ML-r²SCAN with hybrid band edges predicts that B0.7Mg0.3O1.35/Si (remark: a learned potential made the glass; this method failed a lab check) has a ΔEc (B0.7Mg0.3O1.35 relative to Si) of 2.78 eV. ML-r²SCAN with hybrid band edges predicts that amorphous Tm0.9Nb0.1O1.6 on GaN (remark: a learned potential made the glass; this method failed a lab check; 4f levels left out) has a ΔEc (Tm0.9Nb0.1O1.6 relative to GaN) of 1.38 eV. ML-r²SCAN with hybrid band edges predicts that amorphous B0.6Ti0.4O1.46N0.16 on 4H-SiC (remark: a learned potential made the glass; this method failed a lab check) has a ΔEc (B0.6Ti0.4O1.46N0.16 relative to 4H-SiC) of 0.41 eV. ML-r²SCAN with hybrid band edges gives Al0.5Si0.5O0.39N0.91/AlGaAs2 (remark: a learned potential made the glass; this method failed a lab check) a ΔEc (Al0.5Si0.5O0.39N0.91 relative to AlGaAs2) of 1.40 eV.